Estimates, from a fitted model

For each compound: ML-estimated volume per atom [Å³]; ML-estimated formation enthalpy per atom [eV/atom]; ML-estimated Young's modulus [GPa]; ML-estimated hardness [GPa]
Rb2CsNdB2O6 | 17.19 -2.71 53 3.68
H3NaZr | 11.27 -0.46 81 2.77
MoAsO | 14.42 -1.08 173 8.4
MgO7SrV2 | 13.23 -2.81 95 5.3
Cs6Te3H2O10 | 22.4 -1.57 24.2 1.58
Li7AlH2C4O12F4 (P-1) | 9.74 -2.23 67 2.51
Bi2MgO6Sn | 13.25 -1.80 141 6.1
Mo21Rb4Te25 | 27.1 -0.42 42.0 2.17
AuHSr (P-6m2) | 19.79 -0.58 62 2.18
F9Fe2Rb3 | 15.72 -2.84 50.1 1.68
Se2Yb | 23.2 -1.59 69 2.07
I4Na6Se | 32.4 -1.39 23.9 0.453
Y3PrCd4O10 | 14.26 -2.71 132 6.9
LiCaH2C3O7 | 10.44 -1.75 54 2.51
EuKO8Te2 (I4_1/a) | 14.56 -1.87 82 4.95
Ba3Lu2O5Te | 20.4 -3.20 94 4.77
CsMo2O8Y | 17.12 -2.53 52 3.57
NdH7CNCl2O8 | 11.71 -1.17 26.5 0.56
NaO5S2Ti2Y2 | 15.07 -3.04 127 5.8
Cu7Ga6Sr | 15.06 -0.23 132 6.6
PdH10Br2O2C3 (Pbcm) | 11.53 -0.45 15.4 1.14
BPd3Sr2 | 18.83 -0.59 89 4.13
CaFGaSn | 20.7 -1.70 58 2.65
As2Ni2Sc | 14.76 -0.76 130 3.76
Na2MnFeF7 | 13.10 -2.85 59 2.61
Mo2O8VY | 12.63 -2.56 127 7.8
Bi2Pb2S7 | 24.6 -0.34 49.2 1.07
Fe3Ru (P4_2/mnm) | 12.53 0.04 233 3.19
ZnH4Sb6C4O4 | 17.75 -0.34 30.4 3.25
Sm6Ge2Ru (P-62m) | 26.5 -0.61 76 3.34
LiAl0.1B0.9C4O8 | 11.66 -1.63 38.2 3.57
SbTe | 31.7 -0.12 47.8 0.75